{"compound": "columbite-type ZnV2O6", "system": "H at an interstitial site", "method": "ML-hybrid DFT (HSE06)", "remark": "further charges may be stable", "donor level (+/0) above E_v [eV]": 2.33}
{"compound": "glassy Si0.52Hf0.39Al0.09O0.82N0.76", "method": "ML-r²SCAN+rVV10", "remark": "a learned potential made the glass", "energy of formation [eV atom⁻¹]": -2.29}
{"compound": "Sc3N4", "space_group": "P4/mnc, tetragonal", "system": "neutral Sc monovacancy, Sc-rich conditions", "method": "ML-DFT (r2SCAN)", "formation energy [eV]": 6.45}
{"compound": "Ga0.5625In0.4375As/In0.3125Ga0.6875As0.25Sb0.75 heterojunction, coherently strained to (001)-oriented In0.75Ga0.25As", "method": "ML-HSE06 + SOC", "remark": "this method failed a lab check", "conduction band offset E_c(In0.3125Ga0.6875As0.25Sb0.75) − E_c(In0.4375Ga0.5625As) [eV]": 0.47}
{"compound": "ZnSnTeO6", "space_group": "P321, trigonal", "method": "ML-DFT (r2SCAN)", "formation energy from the elements [eV atom⁻¹]": -1.47}
{"compound": "CrO(GeO4)", "space_group": "Pnma, orthorhombic", "method": "ML-r²SCAN+U", "shear elastic modulus [GPa]": 29.0}
{"compound": "Tl2Ag2PaSe4", "space_group": "P21", "method": "ML-r²SCAN+rVV10", "bulk modulus B [GPa]": 35.2}
{"compound": "Ba2Si3P4", "space_group": "Ibam, orthorhombic", "method": "ML-DFT (r2SCAN)", "formation energy from the elements [eV atom⁻¹]": -0.71}
{"compound": "Zr2Ir6B(110) slab", "space_group": "Fm-3m, cubic", "method": "an ML model of the study of adsorption in HSE06 (starting from r²SCAN's structures)", "HSE06 adsorption energy of H2O [eV]": -0.90}
{"compound": "TiRuGe2", "space_group": "Immm, orthorhombic", "method": "ML-DFT (r2SCAN)", "bulk modulus B [GPa]": 166}
{"compound": "monolayer arsenene on Pd(110)", "method": "ML-r²SCAN+rVV10", "work of separation without relaxation [J/m²]": 2.64}
{"compound": "hexagonal BeO(10-10)/cubic Ge(110) heterointerface, coincidence cell 2", "method": "ML-r²SCAN+rVV10 with HSE06 band edges", "valence band offset E_v(BeO) − E_v(Ge) [eV]": -4.36}